Surrogate-model predictions

Q: What does ML-r2SCAN+rVV10 give for Cmcm NiB(111) on Ibam Ti<sub>6</sub>Ge<sub>5</sub>(110)?
A: The ideal work of separation (W<sub>sep</sub>) is 3.3 J/m².

Q: What does ML-r2SCAN+rVV10 give for I4/mcm Mo<sub>5</sub>Si<sub>3</sub>(110) on P-3m1 SiTe<sub>2</sub>(0001)?
A: The ideal work of separation (W<sub>sep</sub>) is 2.61 J/m².

Q: What does ML-r2SCAN+rVV10 give for I4/mcm Ta<sub>5</sub>Ge<sub>3</sub>(110) on I4/mcm Ta<sub>2</sub>Ni(110)?
A: The ideal work of separation (W<sub>sep</sub>) is 5.05 J/m².

Task: estimate the ML-r2SCAN+rVV10 result for P-43n Ag3PO4(110) on I-42d CuAlTe2(110).
Answer: ideal work of separation (W<sub>sep</sub>) 1.17 J/m²

Task: estimate the ML-r2SCAN+rVV10 result for Pnma NaMgF<sub>3</sub>(101) on P2<sub>1</sub>3 RuSi(100).
Answer: ideal work of separation (W<sub>sep</sub>) 0.56 J/m²

Task: estimate the ML-r2SCAN+rVV10 result for Cmce LaOS(110) on P6<sub>3</sub>mc CdSe(10-10).
Answer: ideal work of separation (W<sub>sep</sub>) 0.72 J/m²

Task: estimate the ML-r2SCAN+rVV10 result for P6<sub>3</sub>/mcm Zr<sub>5</sub>Al<sub>3</sub>C(0001) on P6<sub>3</sub>/mmc Cr<sub>2</sub>AlC(0001).
Answer: ideal work of separation (W<sub>sep</sub>) 4.37 J/m²

Task: estimate the ML-r2SCAN+rVV10 result for Cmcm V2B3(010) on P63/mmc Zr2InN(0001).
Answer: ideal work of separation (W<sub>sep</sub>) 4.58 J/m²

Q: What does ML-r2SCAN+rVV10 give for Im-3m Li(110) on Fm-3m LaN(100) (remark: this method failed a lab check: work of separation)?
A: The ideal work of separation (W<sub>sep</sub>) is 0.88 J/m².

Q: What does ML-r2SCAN+rVV10 give for Fddd BaAu<sub>2</sub>P<sub>4</sub>(001) on P6<sub>3</sub>/mmc BaAgP(10-10)?
A: The ideal work of separation (W<sub>sep</sub>) is 1.04 J/m².

Q: What does ML-r2SCAN+rVV10 give for Pm-3m ZrRh<sub>3</sub>(110) on Pnma Sb<sub>2</sub>Se<sub>3</sub>(101) (remark: this method failed a lab check: work of separation)?
A: The ideal work of separation (W<sub>sep</sub>) is 2.55 J/m².

Task: estimate the ML-r2SCAN+rVV10 result for P6/mmm LaCu<sub>2</sub>(0001) on P-3m1 Pr<sub>2</sub>O<sub>3</sub>(0001) (remark: this method failed a lab check: work of separation).
Answer: ideal work of separation (W<sub>sep</sub>) 1.24 J/m²